crystal; method; remark; predicted bandgap without tail states [eV]
amorphous Ga29As8Se63; ML-HSE; a learned potential made the glass; 2.2